| Compound | Method | Remark | low-frequency dielectric constant |
|---|---|---|---|
| amorphous hafnium silicon aluminum oxide (Hf0.48Si0.4Al0.12O1.94) | ML-r2SCAN meta-GGA | a learned potential made the glass | 10.0 |
| amorphous Te78Mo15Nb5Ge2 oxide | ML-r2SCAN meta-GGA | a learned potential made the glass | 24.9 |
| amorphous Al18.8B15.2Sr10.8O42N13.2 | ML-r2SCAN meta-GGA | a learned potential made the glass | 8.7 |
| amorphous magnesium titanium phosphorus boron oxide (Mg0.62Ti0.21P0.1B0.07O1.395) | ML-r2SCAN meta-GGA | a learned potential made the glass | 11.7 |
| amorphous Si51La49 oxide | ML-r2SCAN meta-GGA | a learned potential made the glass | 13.8 |
| amorphous Zr67Si26Al7 oxide | ML-r2SCAN meta-GGA | a learned potential made the glass | 15.8 |
| amorphous silicon indium tin barium oxide (Si0.37In0.32Sn0.17Ba0.14O1.7) | ML-r2SCAN meta-GGA | a learned potential made the glass | 10.6 |
| amorphous hafnium magnesium yttrium oxide (Hf0.66Mg0.28Y0.06O1.69) | ML-r2SCAN meta-GGA | a learned potential made the glass | 17.5 |